# Neural-network predictions for materials that may not exist (not simulated directly)

Formula; Symmetry; Functional; Remark; Result
BL GaSiS; -; ML-r2SCAN+rVV10; this method failed a lab check; work of separation W_sep 0.248 J m-2
NH4Cu(HTeO3)2Cl; P-1, No. 2; ML-r²SCAN; -; effective mass of holes 12.7 m_0